Estimated by a model fitted to DFT

Compound, Symmetry, Case, Method, Remark, Result
fcc Au, -, Fᵢ diffusion, ML-DFT-r2SCAN, -, migration barrier 0.35 eV
4H-SiC, -, V_Si-Pt_C associate, ML-DFT-HSE06, -, E_bind (positive if bound) for Fermi level at the conduction band minimum 3.8 eV
monoclinic HfO₂, -, Kᵢ-Y_Hf associate, ML-DFT-HSE06, shallow levels aren't counted, (0/2−) defect level above the top of the valence band 5.68 eV
sinoite (Si₂N₂O), -, Kᵢ-N_O associate, ML-predicted DFT-HSE06, -, E_bind (positive if bound) for (N_O–Kᵢ)• from N_O× + Kᵢ• 0.17 eV
monoclinic ZrO2, P21/c, "F on O's site next to interstitial vanadium (V, which isn't a vacancy)", ML-DFT-HSE06, -, E_bind (positive if bound) for (F_O–vanadiumᵢ)• from F_O• + vanadiumᵢ× 0.06 eV
argutite (GeO₂), -, Cuᵢ-Te_O associate, ML-DFT-HSE06, -, E_bind (positive if bound) for neutral pair from neutral constituents 0.56 eV
c-Si, -, Kᵢ-S_Si associate, surrogate DFT-HSE06, shallow levels aren't counted, (2+/+) defect level above the top of the valence band 0.13 eV
cubic diamond (C), -, Zn_C-Mg_C associate, ML-DFT-HSE06, -, E_bind (positive if bound) for neutral pair from neutral constituents 6.73 eV